Machine-learning estimates, not calculations

- CrB-type NiB(010)/tetragonal V3B2(110): ML-estimated r2SCAN+rVV10 work of separation 4.77 J/m²
- Fd-3m LaRh2(111) on Fm-3m NaCl(100): ML-estimated r2SCAN+rVV10 (remark: this method failed a lab check: work of separation) work of separation 0.51 J/m²
- 413 MAX phase AlTi4N3(0001)/rhombohedral Ga2O3(01-12): ML-estimated r2SCAN+rVV10 (remark: this method failed a lab check: work of separation) work of separation 4.12 J/m²
- Rh(001) on Pd-terminated delafossite-structured PdCoO2(0001): ML-estimated r2SCAN+rVV10 (remark: this method has passed no lab check, and failed one on pairs that react) work of separation 4.71 J/m²
- tetragonal HgCdTe2(100) [zincblende (110)]/C54 RuAl2(111): ML-estimated r2SCAN+rVV10 work of separation 1.43 J/m²
- face-centered cubic Al(110)/cubic AlAs(111)A: ML-estimated r2SCAN+rVV10 (remark: this method failed a lab check: work of separation) work of separation 1.26 J/m²
- hexagonal Tc(10-10)/tetragonal YSi2(103): ML-estimated r2SCAN+rVV10 work of separation 3.63 J/m²
- monoclinic As2Te3(001)/rhombohedral NaTmS2(10-14): ML-estimated r2SCAN+rVV10 work of separation 0.38 J/m²